tetragonal intermetallic Zr3ReSn4 (I4/mmm, #139) / ML-r2SCAN meta-GGA / elastic constant C13 71 GPa
tetragonal HfPt5Ge (hafnium platinum germanide) (P4/mmm, #123) / ML-r2SCAN meta-GGA / elastic constant C13 170 GPa
monoclinic La3Pt4As2 (lanthanum platinum arsenide) (C2/m, #12) / ML-r2SCAN meta-GGA / elastic constant C13 79 GPa
orthorhombic Nb2MnB2 (niobium manganese boride) (Immm, #71) / ML-r2SCAN meta-GGA / elastic constant C13 126 GPa
monoclinic Sc2CoGe2 (scandium cobalt germanide) (C2/m, #12) / ML-r2SCAN meta-GGA / elastic constant C13 52 GPa
BaNb2W3O15 (P21) / ML-r2SCAN meta-GGA / elastic constant C13 46 GPa
cubic La3V6Cr2N8 (lanthanum vanadium chromium nitride) (I-43m, #217) / ML-r2SCAN meta-GGA / elastic constant C13 93 GPa
InNb2S4 (Imm2) / ML-r2SCAN meta-GGA / elastic constant C13 16 GPa
orthorhombic CoV2Nb2MnB4 (Fmm2, #42) / ML-r2SCAN meta-GGA / elastic constant C13 145 GPa
monoclinic intermetallic ScHf2Zn2 (C2/m, #12) / ML-r2SCAN meta-GGA / elastic constant C13 62 GPa
hexagonal Pb3CrS5 (lead chromium sulfide) (P6_3/mcm, #193) / ML-r2SCAN meta-GGA / elastic constant C13 30 GPa
triclinic Ni4CrAlNbC3 (P1, #1) / ML-r2SCAN meta-GGA / elastic constant C13 139 GPa
LaRh2GaP (P4/nmm) / ML-r2SCAN meta-GGA / elastic constant C13 126 GPa
tetragonal intermetallic TiMg8 (I4/mmm, #139) / ML-r2SCAN meta-GGA / elastic constant C13 40 GPa
SrGa4Ge4 (I4/m) / ML-r2SCAN meta-GGA / elastic constant C13 30 GPa
Sc2Pd3Cu3 (Pmmm) / ML-r2SCAN meta-GGA / elastic constant C13 117 GPa
tetragonal intermetallic CaZn2Ga2 (I4/mmm, #139) / ML-r2SCAN meta-GGA / elastic constant C13 51 GPa
hexagonal intermetallic Zr5InSn3 (P6_3/mcm, #193) / ML-r2SCAN meta-GGA / elastic constant C13 54 GPa
La14TaFe7Re3N20 (C2) / ML-r2SCAN meta-GGA / elastic constant C13 84 GPa
Cr2SnBr8 (P1) / ML-r2SCAN+U+rVV10 / elastic constant C13 9 GPa
hexagonal Mn3Zr3SiP2 (P-62m, #189) / ML-r2SCAN meta-GGA / elastic constant C13 91 GPa
SrPdScGa2 (I-4m2) / ML-r2SCAN meta-GGA / elastic constant C13 52 GPa
tetragonal HfSbSn2 (P4/mmm, #123) / ML-r2SCAN meta-GGA / elastic constant C13 58 GPa
YGd2UO8 (Cmmm) / ML-r2SCAN meta-GGA / elastic constant C13 114 GPa